We used a machine-learned model to estimate what the named method would give for every value below; these are not calculations or measurements. Some random noise has been added.

Evaluating the binding energy of the added interstitial for the complex formed when an extra Al atom between lattice sites joins a complex of one vacancy and one Ga on adjoining lattice sites in diamond cubic Si (Fd-3m) (remark: all defects neutral) with estimated HSE06 gives 5.34 eV.
For a layer of Tl(0001) on a substrate of PtCoO₂(112̄0) (delafossite type) with O at 1.38 monolayer coverage sandwiched between them (remark: this method has passed no lab check, and failed one on pairs that react), we find the estimated r2SCAN+rVV10 work of adhesion (energy per area to part the interface into relaxed surfaces, leaving the impurity where the energy is lower) to be 1.3 J/m².
With estimated HSE06, the binding energy (positive = bound) for neutral defects for a pair made of a Mn interstitial defect and a Zn interstitial defect in cubic yttrium oxide (Ia-3, no. 206) is 1.1 eV.
When a single Mo interstitial trapped by the vacancy-dopant cluster Sn4V in diamond-cubic germanium (Fd-3m, #227) is treated with estimated HSE06, the trapping energy (energy released when the neutral cluster binds one more neutral interstitial) is 1.9 eV.
We consider an interstitial Au atom adjacent to Te on a lattice site in diamond cubic Si (Fd-3m), for which the estimated HSE06 E_bind (neutral defects, positive = bound) is 0.4 eV.
We consider the TiN(001)/SiO₂(001) (α-cristobalite structure) interface with a sheet density of 6.3e14 C atoms per cm² (remark: this method failed a lab check: a work of adhesion's change between two substrates), for which the estimated r2SCAN+rVV10 film-substrate work of separation (including relaxation, with the impurity remaining on the surface where it is more stable) is about 0.7 J/m².
The estimated r²SCAN result for the segregation energy per atom (most stable interface position minus a position inside the semiconductor) of an extra Cr atom between lattice sites where LaPd₃ meets Si(001) (remark: an idealized interface) is -1.4 eV.
Property: trap binding energy (last interstitial only, all species neutral, positive if trapped); system: an extra Pt atom between lattice sites added to a dopant-vacancy complex of composition GaV in Si; estimated HSE06 value: 4.5 eV.
Turning to interstitial Fe bound to a vacancy whose nearest neighbours include one In in Ge, the estimated HSE06 trap binding energy (last interstitial only, all species neutral, positive if trapped) amounts to 2.4 eV.
With exchange and correlation described by estimated HSE06, the pairing energy (neutral pair from neutral constituents, > 0 is attractive) for substitutional Ba paired with substitutional Cr in Ge is about 1.6 eV.
